Output of a DFT surrogate for known or invented materials (not calculations):

Calculations on amorphous 80.7B2O3–16.5WO3–2.8La2O3 (mol%) with ML-r2SCAN (remark: a learned potential made the glass) yield a low-frequency dielectric constant of 4.68.